Estimates, from a fitted model

For each compound: ML-estimated Youngs modulus [GPa]; ML-estimated melting point T_m [K]; ML-estimated bulk modulus K [GPa]
TmPWO$_{7}$ = 122, 1545, 89
Ni$_{2}$C = 189, 1393, 218
Ni0.7Pd0.3 = 185, 1607, 183
Zr3W = 84, 1911, 114
V$_{0.41}$Ti$_{0.59}$ = 81, 1559, 119
Ti$_{1.4}$Ni$_{0.6}$ = 130, 1376, 138
Ge5S6 = 41.2, 800, 24.9
Fe0.67Ta0.33 (P63/mmc) = 281, 2134, 239
Tm$_{2}$Te$_{3}$ (R$\bar{3}$m, #166) = 57, 1824, 37.5
Sn2TeO5 = 101, 1371, 81
Hf$_{5}$P$_{6}$ = 199, 2444, 141
Co$_{3}$Ce$_{3}$Se$_{4}$ = 102, 1601, 73
Si$_{0.21}$C$_{0.79}$ = 575, 2383, 262
Er$_{0.667}$Yb$_{0.4002}$Ho$_{0.2668}$Lu$_{0.667}$Si$_{2}$O$_{7}$ = 189, 2158, 156
Hf$_{0.38}$Zr$_{0.62}$B$_{2}$ = 530, 3505, 242
Ti3Si0.27Ge0.73C2 = 317, 2467, 179